# Approximate values from a learned model (not calculations)

Compound, Space group, Theory, Remark, Predicted VBM–CBM gap [eV]
ytterbium ruthenate, No. 12, ML-HSE06, -, 1.78
BaAg₂Ta₂O₇, No. 139, ML-DD-r²SCANH with spin-orbit coupling, -, 3.32
NbV₃P₂PbO₁₂, No. 11, ML-HSE06, -, 2.26
C10H20CuN2O6, Imm2, ML-HSE06, -, 4.17
TaNb₇Al₄Ga₄, No. 225, ML-HSE06, -, 0.00
Cs2Ho2P2H8O13, C2/m, ML-GW (G0W0 from r²SCAN), 4f levels left out, 8.54
C₁₆H₁₂O₅S, No. 2, ML-HSE06, -, 3.47
tin selenide, No. 139, ML-GW (G0W0 from r²SCAN), -, 0.51
FeGe₂Pd₄Ru₂F₂₄, No. 12, ML-HSE06, -, 1.82
Sr4IrIn, Amm2, ML-HSE06, -, 0.00
Am₇Nb₃W₄O₃₀, No. 146, ML-HSE06, -, 2.42
Hf₇SiW₄O₂₄, No. 150, ML-HSE06, -, 1.89
Ga₄Bi₃H₇C₁₁O₁₂, No. 2, ML-HSE06, -, 3.97
Sr₇CrTe₄V₄O₂₄, No. 5, ML-HSE06, -, 2.36
Cs₃Pb₂Cl₇, No. 139, ML-HSE06, -, 3.08
LiMoF7, Imma, ML-HSE06, -, 5.10
Cs2NaCoO4, P21/m, ML-HSE06, -, 2.63
Sr₂NiTeO₆, No. 12, ML-HSE06, -, 3.89
KPtVS₄, No. 167, ML-HSE06, -, 2.08
Eu3GdHo2H2F20, P4/nmm, ML-HSE06, 4f levels left out, 4.24
TiOS, No. 198, ML-HSE06, -, 2.32
C₈H₁₆N₂MoAg₂, No. 38, ML-HSE06, -, 2.60
Ag2H2N2O7, Fddd, ML-HSE06, -, 3.53
Sr₆Si₂O, No. 14, ML-HSE06, -, 0.51